Estimates, from a fitted model

# ML-estimated E_g [eV]; ML-estimated enthalpy of formation from the elements [eV/atom]; ML-estimated thermal conductivity [W/(m K)]; ML-estimated point of fusion [K]; ML-estimated static dielectric constant
Zr₀.₉₂SbTi₀.₀₈Ir = 1.81 -1.01 6.4 2100 20.4
Zn₀.₆₄Cd₀.₃₆S = 3.04 -0.93 5.1 1600 8.6
Sm₂Al₂FeP₂O₁₂ = 3.29 -3.14 2.53 1600 10.2
KScSe₂ = 2.43 -1.84 2.75 1600 13.2
La₀.₉₂Pr₀.₀₈LuO₃ = 5.55 -3.84 2.17 2500 27.7
La₂S₁.₉₆Se₀.₀₄Te = 2.32 -2.31 1.57 1800 17.5
YBiS₂O = 1.02 -1.84 1.95 1500 67
AlInSeTe₂ = 1.61 -0.62 0.82 1100 11.4
H₀.₉K₂.₁ScSi₂O₇ = 6.29 -2.93 2.03 1500 8.1
Sc₀.₂Ga₀.₈N = 3.56 -0.96 15.4 2200 11.6
Na₆Al₈Hg₃Se₁₈ = 2.62 -1.04 0.70 1000 10.0
InAl₂As₃ = 1.94 -0.50 8.0 1500 11.7
Ce₃Ag₀.₈₁Sn₀.₃Si₀.₇S₇ = 2.23 -1.81 0.90 1700 14.0
Al₀.₆₃Ga₀.₃₇As = 2.16 -0.53 18.1 1600 11.2
Rb₂LaCl₅ = 6.74 -2.53 0.86 950 7.1
NdFe4Cu3F12 = 3.24 -2.44 1.53 1100 8.7